intermetallic Y₃Cu₅(001) surface [Cmcm]; ML-DFT (r2SCAN); specific surface energy: 1.3 J m-2
zirconium aluminum indium sulfide (Zr₂₅Al₆In₉S₅) [P2/m], (110)-oriented surface; ML-BEEF-vdW, on RPBE's structures; BEEF-vdW adsorption energy of OOH: 1.7 eV
CrB-type TaB(111) contact on cubic K₂PtCl₆(110), coincidence cell 3; ML-r²SCAN+rVV10 with HSE06 band edges (remark: this method failed a lab check); n-SBH: 0.4 eV
intermetallic CeAl₇Ga₇Fe₂₁ [P2/m]; ML-DFT (r2SCAN); bulk modulus B_0: 127 GPa
a-Al₀.₅₈Zr₀.₄₂OxNy (N/(N+O) = 0.46); ML-r²SCAN with HSE06's shift (remark: a learned potential made the glass; this method failed a lab check); predicted Tauc gap: 3.6 eV
barium gallium oxide (Ba₅Ga₆O₁₄) [I4mm]; ML-r²SCAN+rVV10; heat of formation: -2.5 eV per atom
Pt1 Sb1 Te1(0001) surface [P3m1]; ML-RPBE; RPBE ΔE_ads(*C): 4.8 eV
Be1 Cu3 Hg3 Nd3 Se10 [P-1]; ML-r²SCAN+rVV10; bulk modulus B_0: 55 GPa